| crystal | symmetry | system | method | remark | result |
|---|---|---|---|---|---|
| HgTeO4 | P2/c | - | ML-G0W0 with spin-orbit coupling | - | predicted band gap 2.7 eV |
| VS2/ML PbI2 contact | - | - | ML-r²SCAN+rVV10 | - | unrelaxed work of separation 0.2 J/m² |
| MnCoNb | Imma | (121) surface plane | ML-DFT (r2SCAN) | - | work function 4.2 eV |
| LaMnIn11 | Immm | - | ML-DFT (r2SCAN) | - | plasma frequency 4.1 eV |
| Pd (111)/K-terminated KMgF3 (001) stack | - | - | ML-r²SCAN+rVV10 with HSE06 band edges | - | electron barrier 5.9 eV |
| NiAs2/3C-SiC (110) | - | - | ML-r²SCAN with HSE06 band edges | this method failed a lab check | electron barrier 0.6 eV |
| Sr9MgGa5SnN13 | P1 | - | ML-r²SCAN+rVV10 | - | bulk modulus 96 GPa |
| Tl2ZnGeTe4 | I-42m | - | ML-r²SCAN+rVV10 | - | formation energy -0.3 eV per atom |
| YNbSi | Pnma | - | ML-DFT (r2SCAN) | - | predicted band gap 0.0 eV |
| CsC6O3NH2Fe2 | P-1 | migration of the Cs interstitial, ion charge: 1, path: the easiest | ML-r²SCAN+rVV10 on a learned potential's paths | - | migration barrier 0.7 eV |
| melt-quenched amorphous Ge0.06Sb0.19Te0.3Se0.45 | - | - | an ML model of a learned potential | - | density 5.2 g/cm³ |
| Y4C2TeS | I4mm | - | ML-DFT (r2SCAN) | - | formation energy -1.3 eV per atom |
| ZrCo2Al5 | I4/mmm | (001) surface plane | ML-DFT (r2SCAN) | - | surface energy 1.9 J/m² |
| Li5Ca3Ag2 | P4/mbm | - | ML-DFT (r2SCAN) | - | plasma frequency 4.2 eV |
| Ba2SnWO6 | C2/m | - | ML-DFT (r2SCAN) | - | mean lattice thermal conductivity with one isotope of each element at 300 K by the Boltzmann equation in r2SCAN 1.6 W/(m K) |
| KNaY2O4 | R3m | (01-15) surface plane | ML-DFT (r2SCAN) | - | surface energy 0.9 J/m² |
| SrGaO3 | Pm-3m | - | ML-DFT (r2SCAN) | - | bulk modulus 151 GPa |
| La (111)/ZnO (10−10) stack | - | - | ML-r²SCAN+rVV10 with HSE06 band edges | - | electron barrier -0.3 eV |
| ZnGa2Se4 | I-42m | (103) surface | ML-r²SCAN+rVV10 | - | ionization potential 6.0 eV |
| Rb3GeTaSi3O12 | Cc | - | ML-DFT (r2SCAN) | - | bulk modulus 77 GPa |
| P-4m2 InGaP2(112) [zincblende (110)] on F-43m InP(110) | - | - | ML-r²SCAN+rVV10 with HSE06 band edges | - | valence offset (film less substrate) 0.1 eV |
| La3CoSnS7 | P63 | (10-10) surface plane | ML-DFT (r2SCAN) | - | surface energy 0.6 J/m² |
| SrCuSb2O5 | R-3 | - | ML-DFT (r2SCAN) | - | formation energy -1.6 eV per atom |
| Zr5TiC6 | C2/m | - | ML-DFT (r2SCAN) | - | resistivity at 300 K 20 μΩ cm |